All values below are estimates from a machine-learned model of what the named method would give, not calculations or measurements. Some random noise has been added.

The estimated HSE06 pair stabilization energy (energy saved by combining two neutral defects into a neutral complex) for an extra vanadium atom between lattice sites and one Mn atom in an interstitial position side by side in monoclinic HfO2 is 1.2 eV.
The table lists the estimated HSE06 pair binding strength (energy by which the neutral pair lies below its separate neutral constituents) for the 1NN complex of substitutional P on the O site with interstitial Mo in cuprite Cu2O as 2.1 eV.
We consider a defect pair in zircon, ZrSiO4 with an extra Co atom between lattice sites next to an extra S atom between lattice sites, for which the estimated HSE06 pairing energy (isolated neutral defects minus neutral pair, positive if bound) is 3.9 eV.
Method: estimated HSE06; property: pair dissociation energy (energy needed to split the neutral pair into isolated neutral defects); structure: α-Al2O3 with the Fe_i defect sitting right next to Nb at a site normally held by Al; value: 1.2 eV.
System: a complex of the H_i defect and interstitial H at nearest-neighbour separation in β-Si3N4; functional: estimated HSE06; pair binding strength (energy by which the neutral pair lies below its separate neutral constituents): about 2.22 eV.
With exchange and correlation described by estimated HSE06, the binding energy (energy released when two neutral defects form a neutral pair) for the Re_W substitutional defect and a single Pd interstitial side by side in bulk 2H-WSe2 is 0.8 eV.
The estimated HSE06 data give the neutral binding energy (referenced to the two isolated neutral defects, positive if pairing is favoured) for an interstitial Ag atom directly beside C at an interstitial site in La2O3 (P-3m1) as 3.6 eV.
Using estimated HSE06, we find that the defect-defect binding energy for the vanadium-on-Si substitution with a vacant Si site as its nearest neighbour in SiO2 (remark: all defects neutral) is 4.5 eV.
System: Ga at a site normally held by Zr next to Y substituting for Zr in HfZrO4 (Pc) (remark: all defects neutral); functional: estimated HSE06; defect-defect binding energy: 0.4 eV.
Our estimated HSE06 estimate of the pair binding strength (energy by which the neutral pair lies below its separate neutral constituents) for the nearest-neighbour configuration of one Pt atom in an interstitial position and one Sc atom in an interstitial position in hafnon, HfSiO4 is 2.3 eV.
With exchange and correlation described by estimated HSE06, the defect binding energy (pair and separate parts all uncharged, positive means bound) for Ga on the Si sublattice in the first coordination shell of a vacant Si site in Si3N4 (P63/m) is about 0.8 eV.
The table lists the estimated HSE06 neutral-pair binding energy (positive when the pair is more stable than its separate neutral parts) for F at a site normally held by O directly beside Ni at an interstitial site in TiO2 (P42/mnm) as -0.19 eV.
We consider Se substituting for F with substitutional P on the F site as its nearest neighbour in fluorite CaF2, for which the estimated HSE06 pair binding energy (energy of the isolated neutral defects minus that of the neutral pair) is 2.2 eV.
The estimated HSE06 prediction for the defect-defect binding energy of one Bi atom in place of a host As atom as a nearest neighbour of Si on the As sublattice in In0.5Ga0.5As, with In and Ga in alternate (001) planes (the real alloy is mostly random) (remark: all defects neutral) is 0.3 eV.
The pair binding energy (neutral charge states, negative if unbound) for substitutional Y on the Al site immediately neighbouring an interstitial C atom in AlN (P63mc), according to estimated HSE06, is about 0.2 eV.
